# Learned estimates of DFT results for real and hypothetical materials

Hf3Co2Zn (P4/mmm); ML-r2SCAN meta-GGA; minimum plasma frequency 2.1 eV
BiAg$_{3}$S$_{3}$ (I-4), (100) facet; ML-r2SCAN meta-GGA; mean in-plane tensile surface stress 0.2 N/m
Hf2ZrN2 (R3m); ML-r2SCAN meta-GGA; 33 component of the elastic stiffness tensor in Voigt notation 405 GPa
Ni$_{2}$(PO$_{4}$)(OH) (Pnnm); ML-r2SCAN+U; m*$_{DOS}$ (electrons) 14 mₑ